ZrHfPd6 (P63/mmc, hexagonal) was studied in ML-r2SCAN, from the Fermi surface, where its ⟨ħω_p⟩ equals 2.77 eV.